Estimates, from a fitted model

Columns: ML-estimated volume per atom [Å³/atom]; ML-estimated bulk modulus [GPa]
Er0.1Tm0.9MgGaO4: 11.9 154
KLuO2: 15.3 91
BHNaO9ScV2: 12.1 64
cubic OsS3 (Pm-3n, No. 223): 16.9 92
As2H10N2OSe4: 14.3 13.6
Cl6LiRbTi: 25 15.6
CsFeLaO11P3: 14.2 72
Bi4Nb5: 23 78
Nd6O39W10: 14.9 66
Tl0.95Cs0.05Br: 33 19.9
Mn3O12Pr2Sb4: 15.0 73
Na2Ge2O5: 13.8 56
orthorhombic F4H4HoN (Pnma, No. 62): 9.3 43.8
RbPrZnTe3: 36 20.6
MoO9Sc2Sr3: 12.9 148
Co4Ta0.05Nb1.95O9: 10.9 162